Surrogate-model predictions for materials that may not exist:

MnNi7Au2 (space group Pbam) | ML-DFT (PBEsol) | phonon-limited resistivity at 300 K: 5.8 μΩ cm
Y8PdCu2 (space group C2/m) | ML-r2SCAN meta-GGA | phonon-limited resistivity at 300 K: 118 μΩ cm
Y6Co2Bi3Ru4Rh (space group P2/m) | ML-r2SCAN meta-GGA | phonon-limited resistivity at 300 K: 71 μΩ cm
MgW2 (space group Fd-3m) | ML-r2SCAN meta-GGA | phonon-limited resistivity at 300 K: 22.5 μΩ cm
La3Pd2Pt7 (space group R-3m) | ML-r2SCAN meta-GGA | phonon-limited resistivity at 300 K: 58 μΩ cm
RbLiGe (space group C2/m) | ML-r2SCAN meta-GGA | phonon-limited resistivity at 300 K: 60 μΩ cm
CaLa3Co8 (space group R3m) | ML-r2SCAN meta-GGA | phonon-limited resistivity at 300 K: 82 μΩ cm
Y4As3S (space group Cmmm) | ML-r2SCAN meta-GGA | phonon-limited resistivity at 300 K: 18.0 μΩ cm